Values estimated by a neural network

Formula; Space group; System; Theory; Remark; Result
Al₇As₅Se₃; Pmc2₁; Mo replacing As (Mo(As)); an ML model of the study of a defect (r²SCAN+rVV10, against HSE06's band edges, with one trapped carrier's self-interaction removed); further charges may be stable; defect formation energy (DFE) with EF at the center of the band gap, under defect-favoring growth conditions 2.84 eV
AlSb(001) covered by PtSi; -; -; ML-DFT (r2SCAN); -; interfacial energy 0.26 J/m2
As₃VO₇; P1̄; -; ML-DFT (r2SCAN); -; ε∞ (r2SCAN) 4.18
1L-PbI₂ in contact with ZrN(100); -; -; ML-r²SCAN+rVV10; -; unrelaxed work of separation W_sep 1.53 J/m2
alumotantite (AlTaO₄); -; interstitial Fe atom (Feᵢ); an ML model of the study of a defect (r²SCAN, against HSE06's band edges); further charges may be stable; defect formation energy (DFE) with EF at the center of the band gap, under defect-favoring growth conditions 0.15 eV
MgNiSnO₄; Imma; -; ML-r²SCAN+U and HSE06; -; optical permittivity ε_opt 3.59
FeZrAs2S2; Imm2; -; ML-DFT (r2SCAN); -; shear modulus 78 GPa
Ba₅HgP₂Pb₂; I2₁2₁2₁; -; ML-r²SCAN+rVV10; -; E_form -0.93 eV atom⁻¹